Surrogate-model predictions

WP2 (010)/Cu2MgSiS4 (010)
functional: estimated r2SCAN+rVV10
remark: this method failed a lab check: work of separation
separation work: 0.41 J m⁻²

Ag3Sn (021)/SnSe (100) (Pnma)
functional: estimated r2SCAN+rVV10
remark: this method failed a lab check: work of separation
separation work: 0.72 J m⁻²

Ga (010)/wolframite-type ZnWO4 (010) stack
functional: estimated r2SCAN+rVV10
remark: this method failed a lab check: a work of adhesion's change between two substrates
ideal work of separation (W_sep): 0.54 J m⁻²

YF3 (010)/AcOBr (001)
functional: estimated r2SCAN+rVV10
separation work: 0.46 J m⁻²

BaH2 (011)/RbLuO2 (0001)
functional: estimated r2SCAN+rVV10
separation work: 0.21 J m⁻²

Ti3Al (20-21)/Ag (100)
functional: estimated r2SCAN+rVV10
separation work: 2.87 J m⁻²

YbSi2 (10-11)/LaPb3 (110)
functional: estimated r2SCAN+rVV10
separation work: 1.17 J m⁻²

P-3m1 MgI2(0001) on C2/c ZnSiO3(100)
functional: estimated r2SCAN+rVV10
separation work: 0.37 J m⁻²

I4/mmm TiGa3(101) on Cmcm CaAg(111)
functional: estimated r2SCAN+rVV10
separation work: 1.91 J m⁻²

P42/mnm IrO2(100) on P63/m AcCl3(10-10)
functional: estimated r2SCAN+rVV10
remark: this method failed a lab check: work of separation
separation work: 1.27 J m⁻²

ZrTe5 (010)/V3Ge (110)
functional: estimated r2SCAN+rVV10
separation work: 2.78 J m⁻²

ZrRu (100)/TaS2 (0001)
functional: estimated r2SCAN+rVV10
separation work: 3.43 J m⁻²

V3B2 (201)/orthorhombic SrZrO3 (001)
functional: estimated r2SCAN+rVV10
remark: this method failed a lab check: work of separation
separation work: 2.63 J m⁻²

TaP (001)/ZnSnAs2 (110)
functional: estimated r2SCAN+rVV10
remark: this method failed a lab check: work of separation
separation work: 3.13 J m⁻²

MoC (10-10)/RbYS2 (0001)
functional: estimated r2SCAN+rVV10
remark: this method failed a lab check: work of separation
separation work: 0.44 J m⁻²

CoB (110)/Fe (100)
functional: estimated r2SCAN+rVV10
separation work: 4.56 J m⁻²